Please note that all values here are machine-learned estimates of the indicated method's results, not actual calculations or measurements. Some random noise has been added.

ML-HSE06 puts the binding energy for the nearest-neighbour pair of an extra Ru atom between lattice sites and a single Cl atom replacing O in In2O3 (remark: all defects neutral) at -0.6 eV.
Applied to one Fe atom in an interstitial position with Mg at a site normally held by Si as its nearest neighbour in SiGe, ML-HSE06 gives the pair binding energy (neutral charge states, negative if unbound) as 1.6 eV.
We consider germanium containing interstitial Mo attached to a complex of one vacancy and two C on adjoining lattice sites (remark: all defects neutral), for which the ML-HSE06 stepwise interstitial binding energy is 5.0 eV.
The ML-HSE06 number for the pair binding strength (energy by which the neutral pair lies below its separate neutral constituents) of the nearest-neighbour pair of a single Ti atom replacing Al and Te at a site normally held by N in wurtzite AlN is about 0.72 eV.
According to ML-HSE06, the pair stabilization energy (energy saved by combining two neutral defects into a neutral complex) for a defect pair in SiGe (F-43m) with the Sc interstitial next to Li occupying one Si site equals about 2.9 eV.
The film-substrate work of separation (including relaxation, with the impurity remaining on the surface where it is more stable) obtained with ML-r2SCAN for the NiAl(110)/YF3(010) (β-YF3 structure) interface after the addition of N at 1/4 monolayer coverage (remark: not checked against measurements) is 0.28 J/m2.
